Surrogate-model predictions

Task: estimate the ML-r2SCAN+rVV10 result for MgPd(110) [Pm-3m] on silver gallium telluride (101) [I-42d] (remark: this method failed a lab check: work of separation).
Answer: work per unit area to separate the interface into two free surfaces 1.3 J/m2

Task: estimate the ML-r2SCAN+rVV10 result for GST124(0001) [R-3m] on Y3TaO7(110) [C222_1].
Answer: work per unit area to separate the interface into two free surfaces 0.4 J/m2

Task: estimate the ML-r2SCAN+rVV10 result for P3121 IrGe4(0001) on P63/mmc CrSb(10-10).
Answer: work per unit area to separate the interface into two free surfaces 1.8 J/m2

Q: What does ML-r2SCAN+rVV10 give for holmium arsenide (100) [Fm-3m] on FeCo(110) [Pm-3m]?
A: The work per unit area to separate the interface into two free surfaces is 2.4 J/m2.